# Properties predicted by machine learning for possibly hypothetical materials

TlAg2ICl2 in P21/m, no. 11 by ML-r2SCAN+rVV10 -> effective mass of a hole (m*h) 1.76 m_e
SnGe7Pt8Se3O21 in C2/c, no. 15 by ML-r2SCAN+rVV10 -> effective mass of a hole (m*h) 1.94 m_e
Fr11Na3Hg6H26 in P-3m1, no. 164 by ML-r2SCAN -> effective mass of a hole (m*h) 1.53 m_e
K4(O2)6Cl in Im-3 by ML-r2SCAN -> effective mass of a hole (m*h) 3.5 m_e
CdInAlTeS3 in P1, no. 1 by ML-r2SCAN+rVV10 -> effective mass of a hole (m*h) 1.14 m_e
CaHAsO3·H2O in P21/c by ML-r2SCAN+rVV10 -> effective mass of a hole (m*h) 7.9 m_e
ZnLu2S4 in I4/mmm, no. 139 by ML-r2SCAN -> effective mass of a hole (m*h) 0.78 m_e
Tl4Cd4SnBr14 in P-1 by ML-r2SCAN+rVV10 -> effective mass of a hole (m*h) 2.28 m_e
Lu2W3O12 in C2/c by ML-r2SCAN -> effective mass of a hole (m*h) 5.4 m_e
Ca2LaTaWO9 in P3, no. 143 by ML-r2SCAN -> effective mass of a hole (m*h) 5.3 m_e
AgGeBS4 in P21, no. 4 by ML-r2SCAN+rVV10 -> effective mass of a hole (m*h) 1.55 m_e
NaSr3MoO6 in F-43m, no. 216 by ML-r2SCAN -> effective mass of a hole (m*h) 9.2 m_e
NaIrSeS in R3m, no. 160 by ML-r2SCAN -> effective mass of a hole (m*h) 1.17 m_e
BaAlON in Cmce, no. 64 by ML-r2SCAN+rVV10 -> effective mass of a hole (m*h) 1.25 m_e
Hf2Cl3 in C2/m, no. 12 by ML-r2SCAN+rVV10 -> effective mass of a hole (m*h) 3.11 m_e
In2HfSe3 in P21/m, no. 11 by ML-r2SCAN+rVV10 -> effective mass of a hole (m*h) 0.37 m_e